Estimates for ideal, clean interfaces

With ML-predicted r2SCAN+rVV10, we obtain for C49-type HfSi₂(111) covered by Na(110) (remark: this method has passed no lab check, and failed one on pairs that react) a work of separation of 1.24 J/m².
Calculations on Mg₂Sn(111) covered by tetragonal BaTiO₃(100) with ML-predicted r2SCAN+rVV10 yield a work of separation of 1.46 J/m².
With ML-predicted r2SCAN+rVV10, we obtain for TaB₂(0001) covered by Fe₃Al₂Si₄(001) a work of separation of 4.54 J/m².
Calculations on B₆O(011̄2) covered by Er(101̄0) with ML-predicted r2SCAN+rVV10 (remark: this method failed a lab check: work of separation) yield a work of separation of 4.04 J/m².